Surrogate-model predictions

ML-predicted r2SCAN+rVV10 run on C2/m AlNbO4(20-1) on I-42d AgAlTe2(110) finished: interfacial work of separation = 0.62 J m-2
ML-predicted r2SCAN+rVV10 run on R-3m Ba2NF(10-14)/Fm-3m PbF2(110) stack finished: interfacial work of separation = 1.02 J m-2
ML-predicted r2SCAN+rVV10 run on Fm-3m HfO2(111)/Pnma Ca2Si(100) stack finished: interfacial work of separation = 0.92 J m-2
ML-predicted r2SCAN+rVV10 run on Pm-3m Pd3Sn(111) on I4/mcm TiSb2(112) finished: interfacial work of separation = 2.14 J m-2
ML-predicted r2SCAN+rVV10 run on P-3m1 Ta2C(0001)/Pnma Ni3B(010) stack finished: interfacial work of separation = 5.89 J m-2
ML-predicted r2SCAN+rVV10 run on F-43m GaSb(110)/C2/m MnPS3(001) stack finished: interfacial work of separation = 0.21 J m-2
ML-predicted r2SCAN+rVV10 run on P63/mmc Ti3Al(0001) on Fm-3m CaSe(100) (remark: this method failed a lab check: work of separation) finished: interfacial work of separation = 1.16 J m-2
ML-predicted r2SCAN+rVV10 run on Im-3m Fe(110)/C2/m As2Te3(100) stack (remark: this method failed a lab check: work of separation) finished: interfacial work of separation = 2.35 J m-2